According to ML-HSE, the (10-1) surface of NaDyP4O12 (C2/c) (from the bulk band edges) (remark: 4f levels left out) has an ionisation energy of 9.58 eV.

According to ML-HSE, the (01-11) surface plane of trigonal barium calcium niobium oxide (Ba3CaNb2O9) (P-3m1) (from the bulk band edges) has an ionisation energy of 5.32 eV.

At the ML-r²SCAN level, the (011) surface plane of monoclinic zinc yttrium fluoride (ZnY2F8) (P21/c) (from the bulk band edges) shows an ionisation energy of 9.10 eV.

According to ML-HSE, the (001) surface plane of orthorhombic terbium telluride (Tb2Te3) (Pnma) (from the bulk band edges) (remark: 4f levels left out) has an ionisation energy of 4.79 eV.

According to ML-HSE, the (11-2) surface plane of monoclinic lithium zinc hafnium oxide (Li2ZnHfO4) (Pc) (from the bulk band edges) has an ionisation energy of 7.31 eV.

At the ML-HSE level, the (110) surface of Ag2CdSiS4 (Pmn21) (from the bulk band edges) shows an ionisation energy of 6.05 eV.

According to ML-r²SCAN, the (112) surface plane of tetragonal scandium vanadium oxide (ScVO4) (I41/a) (from the bulk band edges) has an ionisation energy of 7.87 eV.

At the ML-HSE level, the (110) surface plane of monoclinic vanadium oxide (V2O5) (C2/c) (from the bulk band edges) shows an ionisation energy of 8.85 eV.

At the ML-HSE level, orthorhombic Ca2Si2S5 (110) (Cmc21) (from the bulk band edges) shows an ionisation energy of 5.97 eV.

According to ML-r²SCAN+rVV10, orthorhombic Ca(OH)I (100) (Pnma) (from the bulk band edges) has an ionisation energy of 6.40 eV.

At the ML-r²SCAN+rVV10 level, tetragonal BeCu4Si2HgSe8 (001) (I-42m) (from the bulk band edges) shows an ionisation energy of 4.74 eV.

At the ML-HSE level, the (010) surface plane of triclinic gadolinium copper tungsten oxide (GdCuW2O8) (P-1) (from the bulk band edges) shows an ionisation energy of 6.16 eV.